Neural-network predictions for known or invented materials (not calculations):

At the ML-HSE06 level, Zr2LaSrO5N in P1, #1 shows an estimated E_gap of 3.98 eV.

At the ML-r²SCAN+rVV10 with HSE06 band edges level, monolayer MoSSe (S side down) on VS2 (remark: this method failed a lab check) shows a barrier height Φ_Bn of 1.11 eV.